Surrogate-model predictions for materials that may not exist

Calculations on Zr2La3 [P312] with ML-DFT-r2SCAN (remark: without LO-TO splitting) yield a highest Γ-point phonon frequency of 140 1/cm.

Calculations on an erbium-for-calcium substitution (Er_Ca) in calcium thiosilicate (Ca₂SiS₄) [Pnma] with ML-DFT-HSE06 (remark: further charges may be stable; 4f levels left out) yield an E(+/0) - E_VBM of 3.66 eV.

With ML-DFT-r2SCAN, we obtain for Y₂IrAl₆ [C2/m] a plasma frequency of 3.57 eV.

Calculations on a pair of Nb_Mg and Mg_Nb antisite defects in Mg₇Nb₆O₂₁ [R3̄] (charge: 0) with ML-DFT-r2SCAN yield a close anti-site pair energy of 1.11 eV.

With ML-DFT-r2SCAN, we obtain for Li₂RuNbO₆ (120) [P2/c] a specific surface energy of 0.98 J m⁻².

With ML-DFT-r2SCAN, we obtain for BaAl2O4 [Cmc21] a bulk modulus of 88 GPa.

Calculations on P63/mmc AuSn(10-11) on Pm-3m Ca3PN(110) with ML-r2SCAN+rVV10 (remark: this method failed a lab check) yield a work of separation W_sep of 1.57 J m⁻².

Calculations on MgRhCuAg [Pmmm] with ML-DFT-r2SCAN yield a formation energy from the elements of -0.15 eV per atom.